Predictions of a model fitted to DFT for possibly hypothetical materials.

Calculations on Np2TeSeBr2 in Cm with ML-r2SCAN+SOC yield a r2SCAN gap with the coupling of 0.78 eV.
Calculations on RbMgTlTe in No. 216 with ML-r2SCAN+SOC yield a r2SCAN gap with the coupling of 0.89 eV.
Calculations on GeMg2RuH8 in No. 164 with ML-r2SCAN+SOC yield a r2SCAN gap with the coupling of 2.18 eV.
With ML-r2SCAN+SOC, we obtain for C6H6N2O3 in No. 2 a r2SCAN gap with the coupling of 3.09 eV.
With ML-r2SCAN+SOC, we obtain for C15H11Br2N3Rh in No. 2 a r2SCAN gap with the coupling of 1.22 eV.
With ML-r2SCAN+SOC, we obtain for MgOsO4 in No. 65 a r2SCAN gap with the coupling of 0.28 eV.
With ML-r2SCAN+SOC, we obtain for FrAgCa2Cl4 in I222 a r2SCAN gap with the coupling of 2.71 eV.
With ML-r2SCAN+SOC, we obtain for Be3Sb2O8 in Cmce a r2SCAN gap with the coupling of 2.88 eV.
Calculations on C4H4O6Pb in P212121 with ML-r2SCAN+SOC yield a r2SCAN gap with the coupling of 4.07 eV.
Calculations on MgScInBr6 in P312 with ML-r2SCAN+SOC yield a r2SCAN gap with the coupling of 2.25 eV.
With ML-r2SCAN+SOC, we obtain for K5AgO2S in No. 123 a r2SCAN gap with the coupling of 1.85 eV.
Calculations on LiCuS in No. 62 with ML-r2SCAN+SOC yield a r2SCAN gap with the coupling of 1.45 eV.
Calculations on AsH4Rb(AsH3)F4 in No. 5 with ML-r2SCAN+SOC yield a r2SCAN gap with the coupling of 5.11 eV.
With ML-r2SCAN+SOC, we obtain for Ba2CePoO6 in No. 148 a r2SCAN gap with the coupling of 1.30 eV.
With ML-r2SCAN+SOC, we obtain for MnTaTe in F-43m a r2SCAN gap with the coupling of 0.68 eV.
With ML-r2SCAN+SOC, we obtain for ScSeCl in No. 59 a r2SCAN gap with the coupling of 1.66 eV.